{"formula": "Cu (111) on polar orthorhombic hafnia-structured ZrO₂ (110)", "xc": "ML-r2SCAN+rVV10 with HSE06 band edges", "electron Schottky barrier [eV]": 2.25}